ML estimates for possibly hypothetical materials:

formula, space group, method, long-wavelength Δn
Cs3Na2Cl5, Immm, ML-r²SCAN+rVV10 shifted to the HSE06 gap, 0.0063
Rb3TlBr2O8, P-3m1, ML-r²SCAN shifted to the HSE06 gap, 0.038